# Output of a DFT surrogate for real and hypothetical materials (not first-principles results)

When the point defect I_{Te} in SnZnCuAgTe4 (I-4) (in the growth regime where the defect forms most readily) is calculated with ML-r²SCAN+rVV10 with HSE06 band edges (remark: further charges may be stable), the formation energy with Fermi level in mid gap is 1.06 eV.
We ran ML-r²SCAN with HSE06 band edges on the point defect H_{i} in Ca2GeO4 (I4/mmm) (in the growth regime where the defect forms most readily) (remark: further charges may be stable) and found that its formation energy with Fermi level in mid gap is 1.20 eV.
When the point defect I_{Se} in In2BaSe4 (P4/nbm) (in the growth regime where the defect forms most readily) is calculated with ML-r²SCAN with HSE06 band edges (remark: further charges may be stable), the formation energy with Fermi level in mid gap is 0.62 eV.
When the point defect Sr_{H} in HAlSeS (Cc) (in the growth regime where the defect forms most readily) is calculated with ML-r²SCAN with HSE06 band edges (remark: further charges may be stable), the formation energy with Fermi level in mid gap is 2.34 eV.
When the point defect H_{i} in Mg4Sb2Te (R-3m) is calculated with an ML model of the study of a defect (r²SCAN, against HSE06's band edges) (remark: further charges may be stable), the defect's formation energy in mid-gap, under the growth that favours it is 1.48 eV.
When the point defect Y_{Ba} in Ga2In6Ba9As14 (I4/m) (in the growth regime where the defect forms most readily) is calculated with ML-r²SCAN+rVV10 with HSE06 band edges (remark: further charges may be stable), the formation energy with Fermi level in mid gap is 0.99 eV.
We ran ML-r²SCAN with HSE06 band edges on Zr on La's site in La2O3 (P-3m1) (in the growth that favours it most) (remark: further charges may be stable) and found that its formation energy with Fermi level in mid gap is -0.44 eV.
When K on Ba's site in Ba2ZnO3 (C2/c) (in the growth that favours it most) is calculated with ML-r²SCAN with HSE06 band edges (remark: further charges may be stable), the formation energy with Fermi level in mid gap is -0.82 eV.
We ran ML-r²SCAN with HSE06 band edges on the point defect O_{i} in ordered Ba0.5Sr0.5O (Pnma) (in the growth regime where the defect forms most readily) (remark: further charges may be stable) and found that its formation energy with Fermi level in mid gap is 0.87 eV.
We ran an ML model of the study of a defect (r²SCAN+rVV10, against HSE06's band edges, with one trapped carrier's self-interaction removed) on the point defect P_{Al} in AlMgSbTe (Pmn21) (remark: further charges may be stable) and found that its defect's formation energy in mid-gap, under the growth that favours it is 2.30 eV.
We ran ML-r²SCAN with HSE06 band edges on Al on Si's site in Ge2SiO6 (C2/c) (in the growth that favours it most) (remark: further charges may be stable) and found that its formation energy with Fermi level in mid gap is 1.09 eV.
When the point defect Ti_{Al} in AlN (P63mc) (in the growth regime where the defect forms most readily) is calculated with ML-r²SCAN with HSE06 band edges (remark: further charges may be stable), the formation energy with Fermi level in mid gap is 1.07 eV.